Machine-learning estimates, not calculations

With estimated HSE06, we obtain for Au on Si's site next to Be on Si's site in zinc-blende SiC an energy lowering upon pairing, Au_Si(-1) + Be_Si(-2) → Au_Si–Be_Si(-3) of -0.53 eV. With ML-estimated HSE06, we obtain for Pd on Si's site next to interstitial Li in diamond cubic Si (space group Fd-3m) a complex binding energy with E_F at the valence band's top of -0.09 eV. With ML-estimated HSE06, we obtain for In at a site normally held by Al immediately neighbouring a single Cu atom replacing Al in θ-Al2O3 a stabilization energy of the pair in Cu_Al(-2) + In_Al(0) → Cu_Al–In_Al(-2) of 0.09 eV. Calculations on the O-on-C substitution and one N atom in place of a host C atom on neighbouring sites in C (space group Fd-3m) with estimated HSE06 yield a neutral binding energy of 3.74 eV. Calculations on the Fe_Al-Si_N complex in wurtzite AlN (space group P63mc) with surrogate HSE06 yield an energy released by the reaction Fe_Al(0) + Si_N(+2) → Fe_Al–Si_N(+2) of 1.7 eV. With ML-estimated HSE06, we obtain for Nb substituting for Si next to Sb at a Si site in β-Si3N4 a binding energy evaluated at the conduction band's bottom of -0.23 eV. Calculations on the Ag_Ga substitutional defect and the Be interstitial side by side in cubic GaSb with estimated HSE06 yield a pair binding energy for a Fermi level at the valence band's top of 0.96 eV. Calculations on P on the O sublattice in the first coordination shell of Y substituting for Zr in Hf0.5Zr0.5O2 in hafnia's polar orthorhombic form, with Hf and Zr in alternate (001) planes with estimated HSE06 yield an energy gain upon P_O(+7) + Y_Zr(-1) → P_O–Y_Zr(+6) of 1.37 eV.